Calculated results with some random noise added

{"formula": "α-Al2O3", "case": "C substituting for O next to a single Ge atom replacing Al", "xc": "approximate HSE06", "remark": "C_O–Ge_Al(-3) has rearranged away from the named sites", "energy of the -1/-3 transition below the conduction band bottom [eV]": 1.36}
{"formula": "monoclinic HfO2", "case": "complex of Ca at a site normally held by Hf and N substituting for O at nearest-neighbour separation", "xc": "approximate HSE06", "remark": "the host may rearrange around Ca_Hf–N_O(+4); Ca_Hf–N_O(+4) may not be converged", "energy of the +4/+3 transition below the conduction band bottom [eV]": 5.03}